A fitted model's guesses for materials that may not exist

ML-r²SCAN run on Ba3RuO5 (Pnma), at 300 K finished: κL (isotopically pure) = 1.60 W m-1 K-1
ML-r²SCAN+rVV10 run on aluminum magnesium telluride (Al2MgTe4) (Fd-3m), calculated at 300 K finished: κL (isotopically pure) = 4.0 W m-1 K-1
ML-r²SCAN+rVV10 run on Al2TeSe2 (I4_1md) finished: isotopically pure average lattice thermal conductivity at 300 K (r2SCAN, BTE) = 3.9 W m-1 K-1
ML-r²SCAN+U run on CdMnO3 (R-3c), at 300 K finished: κL (isotopically pure) = 5.5 W m-1 K-1
ML-r²SCAN run on Ca4SbAsO (I4mm), calculated at 300 K finished: κL (isotopically pure) = 3.16 W m-1 K-1
ML-r²SCAN+rVV10 run on Tm3GaTe6 (Cmc21) finished: isotopically pure average lattice thermal conductivity at 300 K (r2SCAN, BTE) = 1.44 W m-1 K-1
ML-r²SCAN+rVV10 run on Fr4Sn2I9Cl3 (C2/m), calculated at 300 K finished: κL (isotopically pure) = 0.259 W m-1 K-1
ML-r²SCAN run on lithium lanthanum oxide (LiLaO2) (P2_1/c), temperature: 300 finished: isotopically pure average lattice thermal conductivity at 300 K (r2SCAN, BTE) = 2.44 W m-1 K-1